Learned estimates of DFT results for possibly hypothetical materials

[ML-PBEsol] hexagonal Hf2InN [P63/mmc]: electron-phonon resistivity at 300 K = 22 μΩ cm
[ML-r2SCAN+rVV10] monoclinic CuInSn2S4 [P21]: heat of formation = -0.5 eV atom⁻¹
[ML-r2SCAN+rVV10] graţianite (MnBi2S4) (remark: without LO-TO splitting): highest-frequency Γ mode without LO–TO splitting = 306 cm-1
[ML-r2SCAN] TiAl3 on Si(111): specific interfacial energy = 1.1 J m⁻²